Learned estimates of DFT results (not first-principles results)

Ag4Pu3S8Zr [R-3m] by ML-r2SCAN meta-GGA -> largest principal plasma frequency 0.85 eV